* hexagonal CuMnHf3Sr2O11 in P-6m2: ML-r²SCAN energy of formation -3.0 eV per atom
* monoclinic HfNH in P21/c: ML-r²SCAN estimated band gap 1.9 eV
* V2Rh3Pt3 in Pmmm, (001) surface: ML-r²SCAN surface energy 2.5 J/m²
* orthorhombic MoCaCd2O6(100) in P212121, from the bulk band edges: ML-HSE ionization potential 7.4 eV
* silver(111)/yttrium tantalate (−111) stack: ML-r²SCAN+rVV10 with HSE06 band edges electron barrier 1.7 eV
* MgAlSiAs3 in Cc, (010) surface: ML-r²SCAN ionization potential 5.5 eV
* CdB7P8 in F-43m: ML-r²SCAN estimated band gap 0.0 eV
* orthorhombic Ca2AsH2F3(012) in Pmmn: ML-r²SCAN ionization potential 4.2 eV
* triclinic Cu3V7Li3P3O25 in P1: ML-r²SCAN+U hole mass 14 m_e
* tetragonal MnMg3Te4 in P-4m2: ML-r²SCAN hole mass 1.7 m_e
* cubic Cu4NiZr in F-43m: ML-r²SCAN estimated band gap 0.0 eV
* MgRh/zinc telluride (110) Schottky contact: ML-r²SCAN interface energy 0.2 J/m²
* Sm3Er21Pt8Se2S14 in P4/mmm: ML-r²SCAN shear modulus 48 GPa
* monoclinic Pt3Tl2Sb2O12 in C2/m: ML-r²SCAN+rVV10 hole mass 1.7 m_e
* monoclinic CoP2O6(22-1) in C2/c: ML-r²SCAN adsorption energy of Cl by r2SCAN -0.1 eV
* orthorhombic Ga2PtCoO6 in I212121: ML-HSE electronic permittivity 4.8
* ErSb on Si(001), with segregated Te: ML-r²SCAN interface energy 0.9 J/m²
* rhombohedral Ni3Au2P(11-26) in R-3m: ML-r²SCAN surface energy 1.3 J/m²
* La2Ta2Ti2Rh3C4 in P1: ML-r²SCAN mean linear thermal expansion at 300 K 7 ppm/K
* Na5Eu4Si4O16F in I-4, Na on F's site: ML-HSE (remark: further charges may be stable) transition level above valence band (+1/0) 3.0 eV
* stillwellite-type LaSiBO5 in P31, magnesium incorporated on the boron sublattice (Mg_B): ML-HSE (remark: further charges may be stable) transition level above valence band (+1/0) 0.4 eV
* tetragonal Ru2CoMn(113) in P4/mmm: ML-RPBE adsorption energy of N by RPBE -0.8 eV
* barium hexafluorotitanate (01-12) grown on zinc aluminate (100): ML-r²SCAN+rVV10 with HSE06 band edges valence offset (film less substrate) -2.3 eV
* triclinic Pd4Fe2O11(001) in P-1, from the bulk band edges: ML-r²SCAN+rVV10 ionization potential 7.2 eV
* Ca16Ge15O48N in P-1, at 300 K: ML-r²SCAN isotopically pure lattice thermal conductivity 5 W/(m K)
* orthorhombic Ti7NpMg7Y in Pmna, neutral vacant neptunium site (Va_Np), Np-rich: ML-r²SCAN defect formation energy 1.9 eV
* tetragonal GaN in P42/mnm, vacant nitrogen site (Va_N): ML-HSE (remark: further charges may be stable) transition level above valence band (0/-1) 3.1 eV
* Ba6La4Hf8N6O9 in Cm, (110) surface: ML-r²SCAN surface energy 0.9 J/m²
* Ge30Se22Te48 glass: ML-r²SCAN with HSE06's shift (remark: a learned potential made the glass; this method failed a lab check) estimated Tauc gap 0.7 eV
* Al0.6875Ga0.3125As/GaP on GaAs(001): ML-HSE06 + spin-orbit coupling (remark: this method failed a lab check) electron barrier from the first layer into the second -0.2 eV
* ZnSe0.9375Te0.0625/Al0.625Ga0.375As0.875P0.125 on GaAs(001): ML-HSE06 + spin-orbit coupling (remark: this method failed a lab check) electron barrier from the first layer into the second 0.3 eV
* ZrNi3/silicon(001) Schottky contact, with interfacial H: ML-r²SCAN with HSE06 band edges (remark: this method failed a lab check) electron barrier 0.4 eV